Provenance: each value below was estimated by a machine-learned model emulating the named method, and none was calculated or measured. Some random noise has been added.

Note that the ML-predicted HSE06 binding energy (energy released when two neutral defects form a neutral pair) for a pair of adjacent defects in zircon, ZrSiO4 comprising one vanadium atom in place of a host Si atom and the As_O substitutional defect is 3.8 eV.
The ML-predicted r2SCAN+rVV10 value of the relaxed work of separation (impurity left on the energetically preferred surface) for the Rh(111)/MgO(110) (rock salt structure) junction incorporating B impurities at 6.4e14 cm⁻² (remark: this method failed a lab check: a work of adhesion's change between two substrates) is about 3.0 J/m².
Entry for a single Zn atom replacing Ga in the first coordination shell of a single C atom replacing N in wurtzite GaN: ML-predicted HSE06 pair binding strength (energy by which the neutral pair lies below its separate neutral constituents) = about 1.4 eV.
Result for an interstitial C atom where ScIn3 meets Si(001) (remark: an idealized interface), ML-predicted r2SCAN level, segregation energy (minimum dopant energy over interface sites minus its energy within the semiconductor): about -2.46 eV.
Applied to Si containing an interstitial Al atom attached to a single As4V defect, ML-predicted HSE06 gives the attachment energy (one extra neutral interstitial joining a neutral cluster, positive if bound) as 3.4 eV.
Evaluating the segregation energy (minimum dopant energy over interface sites minus its energy within the semiconductor) for an interstitial N atom placed at the Ti (hcp)-on-Si(001) interface (remark: an idealized interface) with ML-predicted r2SCAN gives -2.6 eV.
The ML-predicted HSE06 prediction for the defect-pair binding energy (all species neutral, positive for attraction) of P on the Si sublattice directly beside interstitial Fe in Si (Fd-3m) is 0.8 eV.
Within the ML-predicted HSE06 approximation, the neutral-state binding energy for the first-neighbour pair formed by the Ba_Ge substitutional defect and an extra Cr atom between lattice sites in SiGe takes the value about 2.0 eV.
For Ag(001)/molybdenum disilicide-type WSi2(001) with 0.18 ML of Mg between film and substrate (remark: not checked against measurements), the relaxed separation work at the ML-predicted r2SCAN level of theory is 1.8 J/m².
